# Neural-network predictions for real and hypothetical materials

When the junction between In$_{x}$Ga$_{1-x}$Sb (x = 0.125) and In$_{0.9375}$Al$_{0.0625}$As$_{0.6875}$Sb$_{0.3125}$, (001) orientation, at the in-plane lattice constant of In$_{0.8125}$Al$_{0.1875}$As is calculated with ML-HSE06 with spin–orbit coupling (remark: this method failed a lab check), the hole barrier from the first layer into the second is 0.36 eV.
We ran ML-r²SCAN+rVV10 with HSE06 band edges on Cmce Bi2TeO6(110) on R-3c Ba3W2O9(11-20) and found that its valence offset (film less substrate) is -0.02 eV.
When a F-on-O substitution in BaNiO2 [Cmcm, orthorhombic] is calculated with ML-r²SCAN with HSE06 band edges (remark: further charges may be stable), the transition level above valence band (+1/0) is 1.27 eV.
We ran ML-r²SCAN+rVV10 on bilayer SnI2 (remark: this method failed a lab check) and found that its work of separation is 0.186 J/m².